Estimates for ideal, clean interfaces

orthorhombic Cu₃Sn (100)/orthorhombic Hf₃AlN (021) stack; surrogate r2SCAN+rVV10; ideal work of separation (W_sep): 3.22 J/m2
Pa-3 PtAs2(100) on P4/nmm NdOCl(001); surrogate r2SCAN+rVV10; ideal work of separation (W_sep): 0.59 J/m2
Al(001) on Ta2C(01−11) (anti-CdI2 structure); surrogate r2SCAN+rVV10 (remark: this method has passed no lab check, and failed one on pairs that react); separation work: 3.08 J/m2
face-centered cubic Al (111)/tetragonal Nb₅Ge₃ (110) stack; surrogate r2SCAN+rVV10; ideal work of separation (W_sep): 3.34 J/m2
Cmce Bi2TeO6(110) on R-3m CuGaO2(01-12); surrogate r2SCAN+rVV10; ideal work of separation (W_sep): 0.95 J/m2
Fm-3m ThN(100) on P4/nmm NdSF(001); surrogate r2SCAN+rVV10 (remark: this method failed a lab check: work of separation); ideal work of separation (W_sep): 1.55 J/m2
Pm-3n Nb3Sn(110) on Fm-3m VH2(110); surrogate r2SCAN+rVV10; ideal work of separation (W_sep): 4.4 J/m2
orthorhombic V₃B₄ (001)/cubic RuAl (110) stack; surrogate r2SCAN+rVV10; ideal work of separation (W_sep): 4.91 J/m2